Output of a DFT surrogate for real and hypothetical materials (not simulated directly)

Q: What does ML-r2SCAN meta-GGA give for orthorhombic Y₁₁Mn₈Al₁₂RuO₄₈ (Pna2₁, orthorhombic)?
A: The bulk modulus K is 189 GPa.

Task: estimate the ML-r2SCAN meta-GGA result for orthorhombic Ca₃Ga₂N₄ (Pnna, orthorhombic).
Answer: electron effective mass 0.29 m0

Task: estimate the ML-r2SCAN meta-GGA result for the Ag(Na) alloy at 900 K.
Answer: intergranular segregation free energy -0.23 eV

Task: estimate the ML-r2SCAN meta-GGA result for orthorhombic Ba₂IrPdIn₄ (Amm2, orthorhombic).
Answer: bulk resistivity at room temperature 34.5 μΩ-cm

Task: estimate the ML-r²SCAN+rVV10 result for orthorhombic ordered UTe₀.₅S₂.₅ (Cmcm, orthorhombic).
Answer: electron effective mass 7.5 m0

Task: estimate the ML-r²SCAN+rVV10 with HSE06 band edges result for a film of ZrTe₂(0001) [P3̄m1] on Ag₃PSe₄(010) [Pmn2₁] (remark: this method failed a lab check).
Answer: electron barrier height 0.78 eV

Q: What does ML-HSE06 + spin-orbit coupling give for Si/GaSb₀.₂₅As₀.₇₅ on Si₀.₂₅Ge₀.₇₅(001) (remark: this method failed a lab check)?
A: The hole barrier from Si into GaAs₀.₇₅Sb₀.₂₅ is -0.52 eV.

Task: estimate the ML-r2SCAN meta-GGA result for SrV3NSe4 (P-1).
Answer: bulk modulus K 59 GPa